Estimated by a model fitted to DFT

Fm-3m TaC(100) on I4/mmm La2O2Te(103) was studied in ML-predicted r2SCAN+rVV10 (remark: this method failed a lab check: work of separation), where its work of separation per unit area equals 1.06 J m-2.
the SrSnO3(001) [Pnma]/GdScO3(001) [Pnma] interface was studied in ML-predicted r2SCAN+rVV10, where its work of separation per unit area equals 3.35 J m-2.
I4/mmm TiAl3(001) on Fd-3m LaRh2(100) was studied in ML-predicted r2SCAN+rVV10, where its work of separation per unit area equals 4.19 J m-2.
Within ML-predicted r2SCAN+rVV10, the YSi(001) [Cmcm]/NiS(11-20) [R3m] interface is found to have a work of separation per unit area of 2.48 J m-2.
Within ML-predicted r2SCAN+rVV10, the ScSi(111) [Cmcm]/GdTaO4(010) [P2/c] interface (remark: this method failed a lab check: work of separation) is found to have a work of separation per unit area of 1.08 J m-2.
Fm-3m NiSi2(110) on C2/c Cu6Sn5(001) was studied in ML-predicted r2SCAN+rVV10, where its work of separation per unit area equals 1.84 J m-2.
I-43d Y2C3(110) on Cmc21 BaZnF4(010) was studied in ML-predicted r2SCAN+rVV10 (remark: this method failed a lab check: work of separation), where its work of separation per unit area equals 1.34 J m-2.
the ZrPtGe(100) [Pnma]/RbLaO2(10-14) [R-3m] interface was studied in ML-predicted r2SCAN+rVV10 (remark: this method failed a lab check: work of separation), where its work of separation per unit area equals 1.85 J m-2.
the Hf(10-11) [P63/mmc]/CaF2(110) [Fm-3m] interface was studied in ML-predicted r2SCAN+rVV10 (remark: this method failed a lab check: work of separation), where its work of separation per unit area equals 0.97 J m-2.
the Ba3SnO(100) [Pm-3m]/BaAgP(10-10) [P63/mmc] interface was studied in ML-predicted r2SCAN+rVV10 (remark: this method failed a lab check: work of separation), where its work of separation per unit area equals 0.95 J m-2.
the RbSmS2(0001) [R-3m]/ZrO2(111) [Fm-3m] interface was studied in ML-predicted r2SCAN+rVV10, where its work of separation per unit area equals 0.18 J m-2.
Within ML-predicted r2SCAN+rVV10, Ni(001) on Al-ended Nb2AlC(0001) (211 MAX structure) (remark: this method has passed no lab check, and failed one on pairs that react) is found to have an interface separation energy of 4.67 J m-2.
the Ag(111) [Fm-3m]/NaBr(100) [Fm-3m] interface was studied in ML-predicted r2SCAN+rVV10 (remark: this method failed a lab check: work of separation), where its work of separation per unit area equals 0.39 J m-2.
R32 Ni3S2(10-11) on P-43m Cu3NbS4(100) was studied in ML-predicted r2SCAN+rVV10 (remark: this method failed a lab check: work of separation), where its work of separation per unit area equals 1.18 J m-2.
Pm-3m HoTl(111) on P63/mmc K3Sb(0001) was studied in ML-predicted r2SCAN+rVV10 (remark: this method failed a lab check: work of separation), where its work of separation per unit area equals 0.77 J m-2.
Within ML-predicted r2SCAN+rVV10, Pm-3m TmAu(111) on Pm-3m LaPd3(111) is found to have a work of separation per unit area of 2.45 J m-2.
Within ML-predicted r2SCAN+rVV10, the Ti3AlC(100) [Pm-3m]/V3S(100) [I-42m] interface is found to have a work of separation per unit area of 3.38 J m-2.
Tl(0001) on LaInO3(001) (orthorhombic perovskite structure) was studied in ML-predicted r2SCAN+rVV10 (remark: this method failed a lab check: a work of adhesion's change between two substrates), where its interface separation energy equals 0.7 J m-2.
Within ML-predicted r2SCAN+rVV10, the Zr2Si(001) [I4/mcm]/VB(010) [Cmcm] interface is found to have a work of separation per unit area of 5.44 J m-2.
the Co(100) [Fm-3m]/Ti3InN(111) [Pm-3m] interface was studied in ML-predicted r2SCAN+rVV10, where its work of separation per unit area equals 4.65 J m-2.
Within ML-predicted r2SCAN+rVV10, P4/mmm Ba2Nb5O9(001) on F-43m GaSb(110) (remark: this method failed a lab check: work of separation) is found to have a work of separation per unit area of 0.7 J m-2.
the Co2Si(100) [Pnma]/SrGeO3(11-1) [C2/c] interface was studied in ML-predicted r2SCAN+rVV10 (remark: this method failed a lab check: work of separation), where its work of separation per unit area equals 1.26 J m-2.
Within ML-predicted r2SCAN+rVV10, the Co2Si(100) [Pnma]/Tc(0001) [P63/mmc] interface is found to have a work of separation per unit area of 4.93 J m-2.
Within ML-predicted r2SCAN+rVV10, Rh(001) on TiAl-ended Ti3AlC(001) (antiperovskite structure) (remark: this method has passed no lab check, and failed one on pairs that react) is found to have an interface separation energy of 5.11 J m-2.
Within ML-predicted r2SCAN+rVV10, Tl(0001) on CaSnO3(001) (orthorhombic perovskite structure) (remark: this method failed a lab check: a work of adhesion's change between two substrates) is found to have an interface separation energy of 0.77 J m-2.
the Pb(111) [Fm-3m]/TiW(100) [Fd-3m] [bcc (100)] interface was studied in ML-predicted r2SCAN+rVV10, where its work of separation per unit area equals 2.49 J m-2.
the Ta2B(211) [I4/mcm]/Pt(111) [Fm-3m] interface was studied in ML-predicted r2SCAN+rVV10, where its work of separation per unit area equals 5.75 J m-2.
the VTc(100) [Pm-3m]/InBi(001) [P4/nmm] interface was studied in ML-predicted r2SCAN+rVV10, where its work of separation per unit area equals 2.74 J m-2.
Within ML-predicted r2SCAN+rVV10, the BaHCl(001) [P4/nmm]/MnO2(100) [P42/mnm] interface is found to have a work of separation per unit area of 0.78 J m-2.
Within ML-predicted r2SCAN+rVV10, the AlInAs2(001) [P-4m2] [zincblende (100)]/AlInP2(100) [P-4m2] [zincblende (110)] interface is found to have a work of separation per unit area of 0.92 J m-2.
the ZrGe2(010) [Cmcm]/Pd7Se4(010) [P21212] interface was studied in ML-predicted r2SCAN+rVV10, where its work of separation per unit area equals 2.74 J m-2.
Fm-3m HfB12(111) on C2/m NbSb2(001) was studied in ML-predicted r2SCAN+rVV10, where its work of separation per unit area equals 4.1 J m-2.